Estimated by a model fitted to DFT

NbAu$_{2}$(11-20) on Co$_{2}$MnAl(100) was studied in ML-predicted r²SCAN+rVV10, where its ideal work of separation (W$_{sep}$) equals 4 J/m².
Within ML-predicted r²SCAN+rVV10, InTe(100) on MoP(0001) is found to have an ideal work of separation (W$_{sep}$) of 2.9 J/m².
Within ML-predicted r²SCAN+rVV10, P4/mmm MnPt(110) on P-3m1 TiTe2(0001) is found to have an ideal work of separation (W$_{sep}$) of 1.3 J/m².
Rb$_{2}$PbCl$_{6}$(100) on AgTcO$_{4}$(001) was studied in ML-predicted r²SCAN+rVV10, where its ideal work of separation (W$_{sep}$) equals 0.2 J/m².
P4/mmm NbIr(110) on P6/mmm TiB2(10-12) was studied in ML-predicted r²SCAN+rVV10, where its ideal work of separation (W$_{sep}$) equals 4.8 J/m².
P63/mmc Ta4AlC3(0001) on P-6m2 InSe(0001) was studied in ML-predicted r²SCAN+rVV10 (remark: this method failed a lab check: work of separation), where its ideal work of separation (W$_{sep}$) equals 1.5 J/m².
Cs(110) on BiOF(001) was studied in ML-predicted r²SCAN+rVV10 (remark: this method failed a lab check: work of separation), where its ideal work of separation (W$_{sep}$) equals 0.5 J/m².
Zn(10-10) on Cu$_{6}$Sn$_{5}$(110) was studied in ML-predicted r²SCAN+rVV10, where its ideal work of separation (W$_{sep}$) equals 1.7 J/m².
CuAl(10-1) on ThO$_{2}$(111) was studied in ML-predicted r²SCAN+rVV10 (remark: this method failed a lab check: work of separation), where its ideal work of separation (W$_{sep}$) equals 1.1 J/m².
Within ML-predicted r²SCAN+rVV10, Pt$_{2}$B(0001) on Ni$_{2}$Si(001) is found to have an ideal work of separation (W$_{sep}$) of 3.9 J/m².
Within ML-predicted r²SCAN+rVV10, Ta$_{2}$B(101) on AlN(10-10) (remark: this method failed a lab check: work of separation) is found to have an ideal work of separation (W$_{sep}$) of 2.7 J/m².
Ag$_{2}$BaS$_{2}$(10-11) on LaBr$_{3}$(10-10) was studied in ML-predicted r²SCAN+rVV10, where its ideal work of separation (W$_{sep}$) equals 0.3 J/m².
Within ML-predicted r²SCAN+rVV10, Ru$_{5}$Si$_{3}$(100) on ErMg(110) is found to have an ideal work of separation (W$_{sep}$) of 3.8 J/m².
Mo$_{2}$GaC(0001) on Ti$_{6}$O(10-10) was studied in ML-predicted r²SCAN+rVV10, where its ideal work of separation (W$_{sep}$) equals 4.7 J/m².
YPt$_{3}$(111) on BaBr$_{2}$(001) was studied in ML-predicted r²SCAN+rVV10 (remark: this method failed a lab check: work of separation), where its ideal work of separation (W$_{sep}$) equals 0.8 J/m².
Within ML-predicted r²SCAN+rVV10, W$_{2}$C(101) on HfB$_{2}$(10-11) is found to have an ideal work of separation (W$_{sep}$) of 4.6 J/m².
Within ML-predicted r²SCAN+rVV10, P63/mmc Hf(10-10) on I41/amd WB(001) is found to have an ideal work of separation (W$_{sep}$) of 4.9 J/m².
P3121 IrGe4(0001) on Fm-3m ScS(100) was studied in ML-predicted r²SCAN+rVV10, where its ideal work of separation (W$_{sep}$) equals 1.5 J/m².
Within ML-predicted r²SCAN+rVV10, FePt(100) on B$_{6}$O(10-11) (remark: this method failed a lab check: work of separation) is found to have an ideal work of separation (W$_{sep}$) of 2.9 J/m².
Within ML-predicted r²SCAN+rVV10, Pnma IrGe(001) on P4mm BaTiO3(100) (remark: this method failed a lab check: work of separation) is found to have an ideal work of separation (W$_{sep}$) of 1.2 J/m².
Zr$_{2}$InN(0001) on CdP$_{2}$(110) was studied in ML-predicted r²SCAN+rVV10 (remark: this method failed a lab check: work of separation), where its ideal work of separation (W$_{sep}$) equals 2.7 J/m².
TiSi$_{2}$(111) (Fddd) on VIr$_{3}$(100) was studied in ML-predicted r²SCAN+rVV10, where its ideal work of separation (W$_{sep}$) equals 4.7 J/m².
LaSn$_{3}$(110) on NdOCl(001) was studied in ML-predicted r²SCAN+rVV10 (remark: this method failed a lab check: work of separation), where its ideal work of separation (W$_{sep}$) equals 0.5 J/m².
Within ML-predicted r²SCAN+rVV10, RuSb$_{2}$(010) on CaPtO$_{3}$(011) is found to have an ideal work of separation (W$_{sep}$) of 1.9 J/m².
HfC(100) on NbP(001) was studied in ML-predicted r²SCAN+rVV10, where its ideal work of separation (W$_{sep}$) equals 5.2 J/m².
HfTe$_{3}$(001) on SrGd$_{2}$O$_{4}$(001) was studied in ML-predicted r²SCAN+rVV10 (remark: this method failed a lab check: work of separation), where its ideal work of separation (W$_{sep}$) equals 0.5 J/m².
Within ML-predicted r²SCAN+rVV10, TiAl$_{3}$(001) on HoTe(100) is found to have an ideal work of separation (W$_{sep}$) of 1.6 J/m².
orthorhombic BaTiO$_{3}$(010) on Gd$_{3}$BiO$_{3}$(100) was studied in ML-predicted r²SCAN+rVV10, where its ideal work of separation (W$_{sep}$) equals 1.6 J/m².
Within ML-predicted r²SCAN+rVV10, P42/mnm TaO2(110) on I-42d ZnGeP2(100) (remark: this method failed a lab check: work of separation) is found to have an ideal work of separation (W$_{sep}$) of 1 J/m².
Co$_{2}$Si(101) on VTc(110) was studied in ML-predicted r²SCAN+rVV10, where its ideal work of separation (W$_{sep}$) equals 5.3 J/m².
Within ML-predicted r²SCAN+rVV10, CoAl(110) on Sr-ended SrHfO3(010) (orthorhombic perovskite structure) (remark: this method failed a lab check: a work of adhesion's change between two substrates) is found to have a separation work of 1 J/m².
SrPd$_{5}$(10-10) on LaTe(100) was studied in ML-predicted r²SCAN+rVV10, where its ideal work of separation (W$_{sep}$) equals 2.7 J/m².